compound  space group  functional  result
VWSi$_{2}$  P$\bar{6}$m2, No. 187  ML-DFT (r2SCAN)  reflectance (633 nm) 50.4 %
Sc$_{3}$Ag$_{8}$Te$_{11}$Se$_{3}$  P$\bar{1}$, No. 2  ML-r2SCAN+rVV10  density 6.54 g/cm³
YIn$_{3}$S$_{6}$  P2$_{1}$/m, No. 11  ML-DFT (r2SCAN)  distance to the next valence band 0.128 eV
SrHf$_{6}$MnSbO$_{10}$  Pmma, No. 51  ML-DFT (r2SCAN)  mean interband ε2 from 800 to 2500 nm 2.6
K3CsCr2O8  P-3m1  ML-DFT (r2SCAN)  ionic permittivity 5.5
Sr$_{4}$Ga$_{3}$Zn  P4/mmm, No. 123  ML-DFT (r2SCAN)  interband ε2 (5 eV) 3.93
AgBe3Cu5Re  P4mm, tetragonal  ML-DFT (r2SCAN)  sunlight absorbed by an opaque piece 30.8 %
GdRhAl  P6$_{3}$/mmc, No. 194  ML-DFT (r2SCAN)  Debye temperature 231 K